Machine-learning estimates, not calculations

| formula | theory | ideal work of separation [J/m^2] |
|---|---|---|
| ZnCr2O4 (110) on tetragonal BaTiO3 (110) | ML-r2SCAN+rVV10 | 2.86 |
| TaRu (110) on PdGe (101) | ML-r2SCAN+rVV10 | 3.9 |
| ZrMo2 (100) on ScB2 (11-20) | ML-r2SCAN+rVV10 | 4.99 |
| BaSb2O6 (10-12) on Cu2CdSnS4 (001) | ML-r2SCAN+rVV10 | 0.77 |